# Surrogate-model predictions for known or invented materials (not simulated directly)

Calculations on In6TaS12 (R32) with ML-DFT-r2SCAN yield an estimated band-gap energy of 0.0 eV.